Surrogate-model predictions

{"compound": "Pnnm NiSb2(010) on Fm-3m LiH(100)", "method": "surrogate r2SCAN+rVV10", "remark": "this method failed a lab check: work of separation", "work of separation [J/m²]": 0.39}
{"compound": "Cc Cu2SiS3(010) on Fm-3m KI(110)", "method": "surrogate r2SCAN+rVV10", "work of separation [J/m²]": 0.41}
{"compound": "Imm2 Cu2GeTe3(010) on I-42d MgGeP2(100)", "method": "surrogate r2SCAN+rVV10", "remark": "this method failed a lab check: work of separation", "work of separation [J/m²]": 0.78}
{"compound": "tetragonal Ba2Nb5O9(001)/trigonal SrZn2P2(0001) stack", "method": "surrogate r2SCAN+rVV10", "remark": "this method failed a lab check: work of separation", "work of separation [J/m²]": 0.94}
{"compound": "Fm-3m ErSb(100) on Fm-3m NaI(100)", "method": "surrogate r2SCAN+rVV10", "remark": "this method failed a lab check: work of separation", "work of separation [J/m²]": 0.69}
{"compound": "cubic TmMg(100)/D03 Fe3Al(100) stack", "method": "surrogate r2SCAN+rVV10", "work of separation [J/m²]": 3.14}
{"compound": "orthorhombic Pt2Ge3(001)/tetragonal BaHI(001) stack", "method": "surrogate r2SCAN+rVV10", "remark": "this method failed a lab check: work of separation", "work of separation [J/m²]": 0.34}
{"compound": "Fmmm Cs2P3(111) on F-43m GaN(110)", "method": "surrogate r2SCAN+rVV10", "work of separation [J/m²]": 0.52}
{"compound": "Mn5Si3-type Y5Si3(0001)/fcc Ag(110) stack", "method": "surrogate r2SCAN+rVV10", "work of separation [J/m²]": 2.5}
{"compound": "cubic HfO2(110)/rhombohedral MgTiO3(01-12) stack", "method": "surrogate r2SCAN+rVV10", "work of separation [J/m²]": 2.33}
{"compound": "C15 ZrW2(110)/orthorhombic In4Te3(010) stack", "method": "surrogate r2SCAN+rVV10", "remark": "this method failed a lab check: work of separation", "work of separation [J/m²]": 2.09}
{"compound": "rhombohedral BaSnF6(11-20)/cubic CuI(110) stack", "method": "surrogate r2SCAN+rVV10", "work of separation [J/m²]": 0.19}